Predictions of a model fitted to DFT for real and hypothetical materials (not simulated directly)

CeBr3At in C2/m by ML-r²SCAN+rVV10 → hole mass 2.1 m_e